These calculated values have been blurred a little, so none is exact.

The approximate r2SCAN+rVV10 with HSE06 band edges functional places the n-type Schottky barrier height for Fd-3m YIr2(110) on Fm-3m PbSe(110) (remark: this method failed a lab check: a barrier's change between two metals on one substrate) at about -0.26 eV.
Using approximate r2SCAN+rVV10 with HSE06 band edges, we find that the n-type Schottky barrier height for the fcc Ag(110)/monoclinic TiS₃(001) interface (remark: this method failed a lab check: a barrier's change between two metals on one substrate) is about 0.21 eV.
The n-type Schottky barrier height obtained with approximate r2SCAN+rVV10 with HSE06 band edges for the hexagonal Zn(0001)/rhombohedral KNdS₂(101̄4) interface (remark: this method failed a lab check: a barrier's change between two metals on one substrate; 4f levels left out) is 0.35 eV.
Evaluating the n-type Schottky barrier height for a Nb contact on ZnTe(001) (remark: this method failed a lab check: a barrier's change between two contacts on one III–V crystal; this method failed a lab check: a barrier's change between two nitrides or other such compounds on Si or Ge) with approximate r2SCAN with HSE06 band edges gives about 1.14 eV.
Turning to a W₅Si₃ contact on AlGaN₂(101̄0) (remark: this method failed its lab check), the approximate r2SCAN with HSE06 band edges n-type Schottky barrier height amounts to about 1.2 eV.
In approximate r2SCAN+rVV10 with HSE06 band edges, the n-type Schottky barrier height associated with the TaN(101̄0) [P6̄m2]/tetragonal AgGaS₂(101) interface (remark: this method failed a lab check: a barrier's change between two metals on one substrate) is 1.78 eV.
Approximate r2SCAN with HSE06 band edges n-type Schottky barrier height for a HfSn contact on ZnSe(001) (remark: this method failed its lab check): 0.5 eV.
Approximate r2SCAN+rVV10 with HSE06 band edges n-type Schottky barrier height for the α-Pa(101)/cubic Rb₂Te(111) interface (remark: this method failed a lab check: a barrier's change between two metals on one substrate): about 0.05 eV.
The predicted n-type Schottky barrier height for the tetragonal MoO₂(101)/trigonal BaMg₂P₂(0001) interface (remark: this method failed a lab check: a barrier's change between two metals on one substrate), using approximate r2SCAN+rVV10 with HSE06 band edges, is 0.4 eV.
For a Rh contact on Ga₂AsSb(001) (remark: this method failed a lab check: a barrier's change between two contacts on one III–V crystal; this method failed a lab check: a barrier's change between two nitrides or other such compounds on Si or Ge), the n-type Schottky barrier height expected from approximate r2SCAN with HSE06 band edges is about -0.1 eV.
With approximate r2SCAN with hybrid band edges, the conduction-band edge of Sn₀.₆Sr₀.₄O₁.₆ above that of 4H-SiC for a film of Sn₀.₆Sr₀.₄O₁.₆ on 4H-SiC (remark: a learned potential made the glass; this method failed a lab check: barrier for electrons) is about -1.45 eV.
For the cubic CoSi₂(111)/rhombohedral MgCN₂(011̄2) interface (remark: this method failed a lab check: a barrier's change between two metals on one substrate), the n-type Schottky barrier height expected from approximate r2SCAN+rVV10 with HSE06 band edges is about 2.4 eV.
If you need the n-type Schottky barrier height for Mg2Au on Ge(111) (remark: this method failed its lab check), approximate r2SCAN with HSE06 band edges gives about 0.60 eV.
